These calculated values have been blurred a little, so none is exact

Within approximate DFT (r2SCAN), H_i migration in anatase titanium dioxide (q = +1) is found to have a migration barrier (within the (0 0 1) plane) of 0.33 eV.
The Mg_Al-H_i complex in theta-alumina was studied in approximate hybrid DFT (HSE06), where its binding energy (positive if they attract) (Mg_Al(-1) + H_i(+1) → Mg_Al–H_i(0)) equals 0.72 eV.
The Mg_Al-V_N complex in wurtzite aluminum nitride was studied in approximate hybrid DFT (HSE06), where its transition level above valence band (0/-1) equals 4.21 eV.
Within approximate hybrid DFT (HSE06), the As_Si-C_i complex in 4H-silicon carbide is found to have a binding energy (positive if they attract) (between neutral defects) of 1.48 eV.
Au on Si's site next to Se on Si's site in diamond cubic Si (Fd-3m) was studied in approximate hybrid DFT (HSE06), where its transition level above valence band (+2/+1) equals -0.35 eV.
Within approximate hybrid DFT (HSE06), the Hf_Zr-V_Zr complex in monoclinic zirconia (P2_1/c) (remark: Hf_Zr–v_Zr can rearrange into a lower defect; v_Zr can rearrange into a lower defect) is found to have a binding energy (positive if they attract) (Fermi level at mid-gap) of 0.24 eV.
The C_O-C_O complex in ordered Hf0.5Zr0.5O2 (Pc) (an ordered alloy) was studied in approximate hybrid DFT (HSE06) (remark: a level of C_O–C_O may be missing), where its binding energy (positive if they attract) (C_O(+2) + C_O(+2) → C_O–C_O(+4)) equals 3.61 eV.
The Ca_Ga-Cd_Ga complex in wurtzite gallium nitride (P6_3mc) was studied in approximate hybrid DFT (HSE06), where its binding energy (positive if they attract) (Ca_Ga(+1) + Cd_Ga(0) → Ca_Ga–Cd_Ga(+1)) equals 0.56 eV.
Within approximate hybrid DFT (HSE06), the Mg_Hf-Sc_Hf complex in hafnium oxide (Pca2_1) (remark: the host may rearrange around Mg_Hf–Sc_Hf(+1); the host may rearrange around Mg_Hf(+1); the host may rearrange around Sc_Hf(+1)) is found to have a binding energy (positive if they attract) (Fermi level at the host's own trapped hole's level) of 0.53 eV.
The point defect V_W in tungstenite (tungsten disulfide) (P6_3/mmc) was studied in approximate hybrid DFT (HSE06), where its transition level above valence band (0/-1) equals -0.04 eV.
The P_Se-V_W complex in 2H-tungsten diselenide was studied in approximate hybrid DFT (HSE06) (remark: P_Se–v_W(+1) can rearrange into a lower defect; P_Se–v_W(0) can rearrange into a lower defect; P_Se–v_W can rearrange into a lower defect), where its transition level above valence band (+1/0) equals 0.08 eV.
The Li_Ga-Zr_Ga complex in monoclinic gallium oxide was studied in approximate hybrid DFT (HSE06), where its binding energy (positive if they attract) (Li_Ga(-2) + Zr_Ga(+1) → Li_Ga–Zr_Ga(-1)) equals 1.18 eV.
The Sn_Zn-V_Zn complex in wurtzite zinc oxide was studied in approximate hybrid DFT (HSE06), where its binding energy (positive if they attract) (Sn_Zn(+2) + v_Zn(-2) → Sn_Zn–v_Zn(0)) equals 2.14 eV.
The S_O-S_O complex in α-quartz silica was studied in approximate hybrid DFT (HSE06), where its binding energy (positive if they attract) (Fermi level at mid-gap) equals -0.25 eV.
The P_S-V_S complex in 2H-molybdenum disulfide (P6_3/mmc) was studied in approximate hybrid DFT (HSE06), where its binding energy (positive if they attract) (P_S(-1) + v_S(0) → P_S–v_S(-1)) equals -0.06 eV.
Within approximate hybrid DFT (HSE06), the Ge_In-Mo_In complex in c-indium oxide is found to have a binding energy (positive if they attract) (Fermi level at the host's own trapped hole's level) of -0.99 eV.
The Mg_Si-Si_N complex in β-silicon nitride was studied in approximate hybrid DFT (HSE06), where its transition level below conduction band (+1/0) equals 3.01 eV.